Estimates for ideal, clean interfaces

Formula & Theory & Remark & Work of separation [J/m²] \\
\hline
bcc Li(111) grown on TaN(11-20) (P-6m2) & ML-estimated r²SCAN+rVV10 & - & 2.64 \\
half-Heusler ThNiSn(110) grown on cubic RbF(100) & ML-estimated r²SCAN+rVV10 & - & 0.78 \\
cubic BaZrO$_{3}$(110) grown on γ-AgI(110) & ML-estimated r²SCAN+rVV10 & - & 0.57 \\
hexagonal TaSi$_{2}$(0001) grown on cubic ZnSe(111)A & ML-estimated r²SCAN+rVV10 & this method failed a lab check: work of separation & 1.18 \\
Pnma Ca2GeO4(010) on Fd-3m CoCr2O4(111) & ML-estimated r²SCAN+rVV10 & - & 1.87 \\
tetragonal La$_{2}$O$_{2}$Te(101) grown on cubic Li$_{2}$S(110) & ML-estimated r²SCAN+rVV10 & - & 0.71 \\
bcc Na(100) grown on orthorhombic BaMgF$_{4}$(010) & ML-estimated r²SCAN+rVV10 & this method failed a lab check: work of separation & 0.41 \\
C(001) (diamond type)/Al(001) interface & ML-estimated r²SCAN+rVV10 & this method failed its lab check & 2.72 \\